Within ML-r2SCAN+D4, LaY$_{2}$LuSe$_{3}$ in P2/m, monoclinic is found to have an energy of formation of -1.74 eV/atom.
V6WPt in Pm-3 was studied in ML-r²SCAN, where its plasma frequency equals 3.36 eV.
S on N's site in MgAl2SiN4 in I-42m was studied in ML-HSE06 (remark: further charges may be stable), where its transition level above valence band (+1/0) equals 4.42 eV.
Within ML-r2SCAN+rVV10 with HSE06 band edges, Pt(111) on Y2SiO5(−111) (X2 oxyorthosilicate structure) is found to have an electron barrier of 3.90 eV.
CuMgZnAlSe$_{4}$ in I$\bar{4}$, tetragonal was studied in ML-r²SCAN, where its bulk modulus equals 63 GPa.
Within ML-r2SCAN+rVV10, amorphous Hf$_{0.66}$Ba$_{0.25}$Zr$_{0.09}$O$_{x}$N$_{y}$ (N/(N+O) = 0.17) (remark: a learned potential made the glass) is found to have a Young's modulus of 100 GPa.
Within ML-r2SCAN+rVV10, the Mg(0001)/monolayer SnS junction is found to have a unrelaxed work of separation of 0.54 J/m².
Within ML-r2SCAN with HSE06's shift, amorphous Si39Sr27Al20Zr14 oxide (remark: a learned potential made the glass; this method failed a lab check) is found to have a predicted Tauc gap of 5.84 eV.